Calculated results with some random noise added

Task: estimate the approximate HSE06 result for a complex of substitutional F on the O sublattice and Zr at a La site in A-type La2O3.
Answer: binding energy (Fermi level at the host's own trapped hole's level) 0.18 eV

Q: What does approximate HSE06 give for a nearest-neighbor pair of substitutional N on the O sublattice and a Fe_Ga substitution in β-Ga2O3?
A: The binding energy (positive if they attract) (Fe_Ga(0) + N_O(-1) → Fe_Ga–N_O(-1)) is -0.08 eV.

Task: estimate the approximate HSE06 result for Sn on C's site next to Sn on C's site in C (Fd-3m) (remark: Sn_C–Sn_C(-2) may not be converged).
Answer: complex binding energy with E_F at the conduction band's bottom -2.88 eV

Task: estimate the approximate HSE06 result for silicon on the carbon site paired with a C_i interstitial in 4H-SiC (remark: Si_C–C_i(+4) has rearranged away from the named sites; Si_C–C_i(+4) may not be converged).
Answer: binding energy of the complex formed via Si_C(+1) + C_i(+2) + h⁺ → Si_C–C_i(+4) 5.28 eV

Task: estimate the approximate HSE06 result for substitutional Ti on the Al sublattice beside Ga on the Al site in α-Al2O3 (remark: some electrons of Ga_Al(-2) may be the host's own).
Answer: binding energy (positive if they attract) (Ga_Al(-2) + Ti_Al(-1) → Ga_Al–Ti_Al(-3)) -0.67 eV

Q: What does approximate HSE06 give for F on O's site next to Ge on Y's site in bixbyite Y2O3 (remark: some electrons of F_O–Ge_Y(-4) may be the host's own; the host may rearrange around F_O–Ge_Y(-4); some electrons of Ge_Y(-3) may be the host's own)?
A: The binding energy (positive if they attract) (F_O(-1) + Ge_Y(-3) → F_O–Ge_Y(-4)) is 0.83 eV.

Task: estimate the approximate HSE06 result for the first-neighbour pair formed by a single F atom replacing O and F on the O sublattice in monoclinic ZrO2 (P21/c).
Answer: binding energy (Fermi level at the conduction band's bottom) 0.08 eV

Task: estimate the approximate HSE06 result for W on the Hf sublattice and an extra H atom between lattice sites side by side in monoclinic HfO2 (P21/c) (remark: some electrons of W_Hf–H_i(-2) may be the host's own).
Answer: binding energy (positive if they attract) (W_Hf(-1) + H_i(-1) → W_Hf–H_i(-2)) -0.1 eV

Task: estimate the approximate HSE06 result for B on Si's site next to C on O's site in low quartz (SiO2).
Answer: neutral complex dissociation energy 3.98 eV

Q: What does approximate HSE06 give for Cd on the Ga site paired with a Sc atom occupying a Ga site in wurtzite GaN?
A: The binding energy of the 0 complex is 0.25 eV.

Task: estimate the approximate HSE06 result for a nearest-neighbor pair of substitutional Zr on the Al sublattice and a Zr atom occupying an Al site in wurtzite AlN (P63mc).
Answer: binding energy for Zr_Al(0) + Zr_Al(0) → Zr_Al–Zr_Al(0) 1.44 eV

Q: What does approximate HSE06 give for F on O's site next to a vacancy of Si in Si2N2O (Cmc21) (remark: the host may rearrange around v_Si(-2); v_Si can rearrange into a lower defect)?
A: The binding energy (positive if they attract) (F_O(+1) + v_Si(-2) → F_O–v_Si(-1)) is 3.61 eV.

Task: estimate the approximate HSE06 result for Zn on Ga's site next to a vacancy of In in InGaZnO4 (P2/m) (an ordered alloy) (remark: Zn_Ga–v_In(-4) can rearrange into a lower defect; Zn_Ga–v_In(-4) may not be converged; Zn_Ga–v_In can rearrange into a lower defect).
Answer: energy released by the reaction Zn_Ga(-1) + v_In(-3) → Zn_Ga–v_In(-4) -0.88 eV

Task: estimate the approximate HSE06 result for interstitial H in the first coordination shell of the H interstitial in rhombohedral LaAlO3 (R-3c).
Answer: fixed-charge binding energy (q = +2) -0.47 eV

Q: What does approximate HSE06 give for a complex of N substituting for S and one Cl atom in place of a host S atom at nearest-neighbour separation in bulk 2H-WS2?
A: The binding energy with the Fermi level at mid-gap is 0.97 eV.

Task: estimate the approximate HSE06 result for F occupying one O site as a nearest neighbour of Mg on the Ti sublattice in rutile (TiO2) (remark: sensitive to the host's soft mode).
Answer: binding energy (attraction positive) for F_O(+1) + Mg_Ti(-2) → F_O–Mg_Ti(-1) 0.29 eV

Q: What does approximate HSE06 give for the P_Ge-P_Ge complex in diamond-cubic Ge (Fd-3m)?
A: The neutral complex dissociation energy is -0.03 eV.

Q: What does approximate HSE06 give for B on Si's site next to In on Si's site in silicon?
A: The binding energy (positive if they attract) (Fermi level at mid-gap) is -0.43 eV.

Task: estimate the approximate HSE06 result for the Y_Hf substitutional defect directly beside a single W atom replacing Hf in HfZrO4 (Pc) (an ordered alloy) (remark: some electrons of W_Hf–Y_Hf(-4) may be the host's own; some electrons of W_Hf(-3) may be the host's own).
Answer: fixed-charge binding energy (q = -4) 0.22 eV

Task: estimate the approximate HSE06 result for one F atom in place of a host O atom next to Na at a site normally held by Zn in wurtzite ZnO (P63mc) (remark: a level of Na_Zn may be missing).
Answer: equilibrium binding energy at the conduction band's bottom 1.29 eV

Q: What does approximate HSE06 give for Si on Al's site next to Si on Al's site in zinc-blende AlAs (F-43m)?
A: The binding energy evaluated at mid-gap is -0.67 eV.

Q: What does approximate HSE06 give for substitutional P on the Si site in the first coordination shell of a vacancy left by a missing Si atom in β-Si3N4 (remark: the host may rearrange around P_Si–v_Si(-1); P_Si–v_Si can rearrange into a lower defect; v_Si can rearrange into a lower defect)?
A: The energy gain upon P_Si(+1) + v_Si(-2) → P_Si–v_Si(-1) is 2.1 eV.

Task: estimate the approximate HSE06 result for C replacing an O atom next to a H interstitial in bixbyite In2O3 (Ia-3).
Answer: pair binding energy (C_O(+2) + H_i(+1) + 4 e⁻ → C_O–H_i(-1)) 0.81 eV

Task: estimate the approximate HSE06 result for Nb on W's site next to P on Se's site in bulk 2H-WSe2.
Answer: binding energy (positive if they attract) (Nb_W(-1) + P_Se(0) → Nb_W–P_Se(-1)) -0.16 eV